Estimated by a model fitted to DFT

* film of NaCl(110) (Fm-3m) on ZnSnF6(01-12) (R-3): ML-r²SCAN+rVV10 work of separation (WoS) 0.6 J m-2
* La(111) on top of Sn-terminated Zr2SnC(0001): ML-r²SCAN+rVV10 (remark: this method has passed no lab check, and failed one on pairs that react) interfacial cleavage energy 2.7 J m-2
* Fdd2 PtF4(010) on P4/nmm TmOI(001): ML-r²SCAN+rVV10 work of separation (WoS) 0.2 J m-2
* film of Pt2Te3(0001) (R-3m) on TaRu(101) (P4/mmm): ML-r²SCAN+rVV10 work of separation (WoS) 1.9 J m-2